These calculated values have been blurred a little, so none is exact.

In the case of the cubic CdTe (110)/tetragonal CuInS2 (110) heterojunction, the valence band offset E_v(CdTe) − E_v(CuInS2) from approximate r2SCAN+rVV10 with HSE06 band edges is -0.13 eV.
This section concerns the Mg–vacancy pair moving on the Ga sublattice in GaAs (q=-4) (remark: The guest and the vacancy have formal charges of one sign, so they may repel, and be kept together only by the definition; In r2SCAN a form with the empty site further from the guest, or the host further rearranged, lies up to 0.2 eV below the lowest compact form; The r2SCAN search in 216 sites also met a path whose top is at only about 1.8 eV), whose migration barrier in all three dimensions in approximate HSE06 is about 2.08 eV.
Approximate HSE06 predicts the binding energy (neutral defects, energy cost of separating the pair) for an oxygen divacancy (V_{O}–V_{O}) in monoclinic ZrO2 (P21/c, monoclinic) to be -0.12 eV.
For the C-vacancy pair (C_{Si}–V_{Si}) in beta-Si3N4 (P63/m, hexagonal) (remark: the host may rearrange around C_Si–v_Si(-2); C_Si–v_Si can rearrange into a lower defect), the metastable (2-/3-) thermodynamic transition level below the conduction band edge at the approximate HSE06 level of theory is 2.2 eV.
The value we adopt for the approximate PBE0 binding energy (Nb_{Hf}^1+ + Sc_{Hf}^1- -> (Nb_{Hf}-Sc_{Hf})^0, energy cost of separating the pair) of Nb on Hf's site next to Sc on Hf's site in monoclinic HfO2 (P21/c) is about 0.60 eV.
When monolayer Bi2Te2Se stacked on monolayer HfSeS is treated with approximate r2SCAN+rVV10 with HSE06 band edges, the conduction band offset E_c(Bi2Te2Se) − E_c(HfSeS) is about -0.19 eV.
Turning to a vacancy of Mo next to a vacancy of S in 2H-MoS2 (P63/mmc) (remark: a lower state of v_Mo–v_S(-1) may be missing), the approximate HSE06 (1-/2-) thermodynamic transition level above the valence band edge amounts to about 1.16 eV.
The approximate HSE06 number for the binding energy (neutral defects, energy cost of separating the pair) of the Mg-S pair (Mg_{Al}–S_{N}) in AlN is 5.11 eV.
The migration barrier in all three dimensions obtained with approximate HSE06 for Co migration by the interstitial mechanism in BAs (F-43m, zinc-blende, charge +1, unpaired electrons: 2) is about 1.24 eV.
Q: What is the approximate r2SCAN segregation energy at the most favourable site for the Ni impurity in Ta at T = 700 K? A: -1.1 eV.
The approximate r2SCAN+rVV10 data give the ideal work of separation (W_sep) for β-YSF (0001) deposited on trigonal TiS2 (0001) as about 0.16 J/m2.
In this work, the lowest energy found relative to the nearest-neighbour configuration for defects 4.65 Å apart in charge state +1 for the P-Si pair (P_{Si}–Si_{Hf}) in HfSiO4 (I41/amd, tetragonal) at the approximate r2SCAN level is about 0.50 eV.
